Properties predicted by machine learning for known or invented materials (not first-principles results)

Within ML-r²SCAN, the (001) surface of monoclinic cesium rubidium bismuth oxide (CsRb3Bi2O5) (space group Cm) (from the bulk band edges) is found to have an ionization potential of 3.38 eV.
Within ML-r2SCAN+rVV10, tetragonal zirconium molybdenum oxide (Zr2MoO7) (space group P4/mbm) is found to have a predicted band gap of 1.61 eV.
Within ML-r2SCAN+rVV10, a film of tetragonal Sr2ZnN2(001) on cubic BAs(100) (remark: this method failed a lab check) is found to have a work of separation of 1.39 J/m².
Sr6Ca2As2Se5 (space group R-3m) was studied in ML-HSE06, where its predicted band gap equals 1.90 eV.
monoclinic BaAgAuGeSe4 (space group C2) was studied in ML-r2SCAN+rVV10, where its mean electron mass equals 0.40 electron masses.
Within ML-r²SCAN, the (001) surface of tetragonal protactinium rhenium nitride (PaReN) (space group P4/nmm) is found to have a surface energy of 1.56 J/m².
Within ML-r2SCAN+rVV10 with HSE06 band edges, rhombohedral Sb(0001)/orthorhombic YF3(010) (remark: this method failed a lab check) is found to have an electron barrier of 3.74 eV.
rhombohedral intermetallic Sc8VIr3Rh6 (space group R-3m) was studied in ML-r²SCAN, where its bulk modulus equals 163 GPa.
monoclinic V6Ru3O2N (space group C2/m) was studied in ML-r²SCAN, where its shear modulus equals 123 GPa.
F in Cu at 700 K was studied in ML-r²SCAN, where its free energy of segregation to grain boundaries equals -0.92 eV.
CaZr8C3N6 (space group P-3m1) was studied in ML-HSE06, where its predicted band gap equals 0.00 eV.
Within ML-r²SCAN, tetragonal niobium manganese germanide (Nb7MnGe24) (space group P4/mmm) is found to have an energy of formation of -0.11 eV per atom.
Fr2SrFeAs2Se6 (space group Pc) was studied in ML-HSE06, where its predicted band gap equals 2.32 eV.
tetragonal K4OIBr (space group I4mm) was studied in ML-r2SCAN+rVV10, where its predicted band gap equals 1.60 eV.
Mg_P in triclinic CsTiPSe5 (space group P-1) (growth conditions most conducive to defect formation) was studied in ML-r2SCAN+rVV10 with HSE06 band edges (remark: further charges may be stable), where its formation energy with Fermi level in mid gap equals 1.29 eV.
Within ML-r2SCAN+rVV10 with HSE06 band edges, S_La in tetragonal lead lanthanum tin sulfide (PbLa4SnS8) (space group I-4) (growth conditions most conducive to defect formation) (remark: further charges may be stable) is found to have a formation energy with Fermi level in mid gap of 1.44 eV.
Within ML-r²SCAN, LiPdRhF6 (space group C2/m) is found to have a hole mass of 6.9 m_e.
Within ML-r2SCAN+rVV10 with HSE06 band edges, F-43m GaAs(111)B on Fm-3m MnSe(100) is found to have a valence offset (film less substrate) of 0.42 eV.
The (102) surface of tetragonal copper cesium indium telluride (CuCs2InTe4) (space group I-42m) was studied in ML-r2SCAN+rVV10, where its ionization potential equals 4.12 eV.
trigonal cesium gold sulfide (CsAu3S2) (space group P-3m1) was studied in ML-r2SCAN+rVV10, where its mean electron mass equals 0.40 electron masses.
Within ML-r2SCAN with HSE06's shift, non-crystalline Al0.49Y0.2Zr0.17La0.14O1.585 (remark: a learned potential made the glass; this method failed a lab check) is found to have a predicted Tauc gap of 5.62 eV.
Within ML-r²SCAN, MoSi (space group P4/nmm) is found to have a bulk modulus of 237 GPa.
Co_Bi in trigonal intermetallic BaMg2Bi2 (space group P-3m1) (growth conditions most conducive to defect formation) was studied in ML-r2SCAN+rVV10 with HSE06 band edges (remark: further charges may be stable), where its formation energy with Fermi level in mid gap equals 2.25 eV.
Within ML-RPBE, the (116) surface of tetragonal strontium manganese iridium phosphide (SrMnIrP2) (space group I-4m2) is found to have an adsorption energy of N by RPBE of 0.13 eV.
rhombohedral beryllium tin palladium oxide (BeSn2Pd3O3) (space group R3m) was studied in ML-r2SCAN+rVV10, where its shear modulus equals 34.5 GPa.
Within ML-r2SCAN+rVV10, bilayer CrNCl3 (remark: this method failed a lab check) is found to have a work of separation of 0.161 J/m².
monolayer Bi2Te3 supported on Co(10-10) was studied in ML-r2SCAN+rVV10 with HSE06 band edges (remark: this method failed a lab check), where its electron barrier equals -0.70 eV.
Within ML-r²SCAN, a-HfSiO4 with an Ag3Pt overlayer (remark: a learned potential made the glass) is found to have a unrelaxed work of separation of 0.45 J/m².
an ε-titanium monoxide(10-11) slab was studied in an ML model of the study of adsorption in HSE06+D4 (starting from r2SCAN's structures), where its adsorption energy of H by HSE06+D4 equals -1.08 eV.
N_O in triclinic barium scandium vanadium oxide (Ba2ScV3O11) (space group P-1) (growth conditions most conducive to defect formation) was studied in ML-r2SCAN with HSE06 band edges (remark: further charges may be stable), where its formation energy with Fermi level in mid gap equals 3.19 eV.
Within ML-r2SCAN+rVV10 with HSE06 band edges, the hexagonal GaN(11-20)/orthorhombic ZrGeTe4(010) heterojunction is found to have a valence offset (film less substrate) of -1.42 eV.
amorphous Si69Cu19Al12 oxide was studied in ML-r²SCAN (remark: a learned potential made the glass), where its static dielectric constant equals 4.97.